Machine-learning estimates, not calculations

At the ML-estimated HSE level, Re on Zn's site next to interstitial Co in wurtzite ZnO (space group P63mc) (remark: shallow levels aren't counted) shows a transition level ε(+5/+4) measured from the VBM of 0.36 eV.
According to surrogate HSE, the (B_Al + Zn_Al) complex in theta-Al2O3 (remark: shallow levels aren't counted) has a transition level ε(0/−1) measured from the VBM of 1.31 eV.
According to ML-predicted HSE, the (Mn_Ga + Zn_Ga) complex in wurtzite GaN (space group P6_3mc) (remark: shallow levels aren't counted) has a transition level ε(+1/0) measured from the VBM of 0.86 eV.
At the ML-estimated HSE level, the (B_C + Ge_C) complex in 3C-SiC (remark: shallow levels aren't counted) shows a transition level ε(+1/0) measured from the VBM of 0.75 eV.
At the ML-HSE level, the (Nb_Hf + Ti_Hf) complex in monoclinic HfO2 (remark: shallow levels aren't counted) shows a transition level ε(−1/−2) measured from the VBM of 4.77 eV.